Estimated by a model fitted to DFT

AlB₂(101̄2) on ScSe(100) by ML-r2SCAN+rVV10 → work of separation 1.9 J/m²
Fm-3m Fe3Si(110) on I-42d CuGaSe2(101) by ML-r2SCAN+rVV10 (remark: this method failed a lab check: work of separation) → work of separation 1.64 J/m²
ScB₁₂(111) on CoPt(001) by ML-r2SCAN+rVV10 → work of separation 6.01 J/m²
RbSmSe₂(0001) on FeGa₃(111) by ML-r2SCAN+rVV10 → work of separation 0.46 J/m²
Cmcm ZrSi2(001) on Pm-3m MgPd(110) by ML-r2SCAN+rVV10 → work of separation 2.45 J/m²
tetragonal PbTiO₃(210) on AlInAs₂(100) [zincblende (110)] by ML-r2SCAN+rVV10 → work of separation 0.97 J/m²
I4/mmm In(110) on I4/m Nb21S8(100) by ML-r2SCAN+rVV10 → work of separation 2.22 J/m²
Cr(111) on ZnTe(110) by ML-r2SCAN+rVV10 (remark: this method failed a lab check: work of separation) → work of separation 1.63 J/m²
CoAl₂O₄(100) on LaOF(001) by ML-r2SCAN+rVV10 → work of separation 2.78 J/m²
FeRh(110) on BaPd(111) by ML-r2SCAN+rVV10 → work of separation 2.1 J/m²
In(101) on SnO₂(101) by ML-r2SCAN+rVV10 (remark: this method failed a lab check: work of separation) → work of separation 1.28 J/m²
V₂AlC(0001) on LaBO₃(100) by ML-r2SCAN+rVV10 (remark: this method failed a lab check: work of separation) → work of separation 1.86 J/m²
Al(110) on t-HfO₂(001) by ML-r2SCAN+rVV10 (remark: this method failed a lab check: work of separation) → work of separation 1.23 J/m²
LaS(100) on YPt₃(110) by ML-r2SCAN+rVV10 → work of separation 2.89 J/m²
Nb₂Se(100) on CsAu(110) by ML-r2SCAN+rVV10 (remark: this method failed a lab check: work of separation) → work of separation 0.85 J/m²
MoP₂(010) on Cu₂CdSiS₄(010) by ML-r2SCAN+rVV10 (remark: this method failed a lab check: work of separation) → work of separation 0.44 J/m²
LaCu₂(101̄1) on CsPbCl₃(110) by ML-r2SCAN+rVV10 (remark: this method failed a lab check: work of separation) → work of separation 0.91 J/m²
P6/mmm YCu5(10-10) on P63/mmc Mg(10-10) by ML-r2SCAN+rVV10 → work of separation 2.07 J/m²
Pm-3n Nb3Pt(110) on I-43d Sc4C3(110) by ML-r2SCAN+rVV10 (remark: this method failed a lab check: work of separation) → work of separation 4.2 J/m²
Au₂O₃(110) on CaS(100) by ML-r2SCAN+rVV10 → work of separation 2.52 J/m²
I4/mmm La2BiO2(101) on Pmc21 AlInN2(100) [wurtzite (11-20)] by ML-r2SCAN+rVV10 (remark: this method failed a lab check: work of separation) → work of separation 1.8 J/m²
TbZn(110) on Nb₃S₄(101̄0) by ML-r2SCAN+rVV10 → work of separation 2.35 J/m²
TiB₂(101̄2) on Ti₅Si₄(101) by ML-r2SCAN+rVV10 → work of separation 4.02 J/m²
Al(001) on top of B-terminated VB₂(0001) (aluminium diboride structure) by ML-r2SCAN+rVV10 (remark: this method has passed no lab check, and failed one on pairs that react) → work of separation 2.98 J/m²